formula & space group & theory & result \\
\hline
Sr2Li3TiPd & P-3m1 & ML-DFT-r2SCAN & elastic shear modulus 9.1 GPa \\
InTe3 & P1 & ML-DD-r2SCANH with spin-orbit coupling & predicted electronic band gap 0.93 eV \\